Formula & Functional & Interface energy [J/m²] \\
\hline
Ni2Si on InAs(110) & ML-r2SCAN & 1.38 \\